formula  symmetry  system  functional  remark  result
bismuth aluminum oxide (Bi₃Al₅O₁₂)  Ia3̄d, #230  Mg_Al, in the growth that favours it most  ML-r2SCAN with HSE06 band edges  further charges may be stable  formation energy with Fermi level in mid gap -0.70 eV
Ba₃GeO(010) (Pnma)/Te(101̄0) (P3₁21) heterostructure  -  -  ML-r2SCAN+rVV10 with HSE06 band edges  -  valence offset (film less substrate) 0.15 eV
a-Ho₀.₇Nb₀.₃O₁.₈ on a monolayer MoS₂ substrate  -  -  ML-r2SCAN with hybrid band edges  a learned potential made the glass; this method failed a lab check; 4f levels left out  electron barrier 2.47 eV
a-Si₃₈.₃La₁.₆O₂₂.₂N₃₇.₉  -  -  ML-r2SCAN+rVV10  a learned potential made the glass  Young's modulus 183 GPa